ML estimates for known or invented materials.

When the (110) surface of Hf2Zr4AlAg3 in P4/mbm is calculated with ML-r²SCAN+rVV10, the E_vac − EF is 4.0 eV.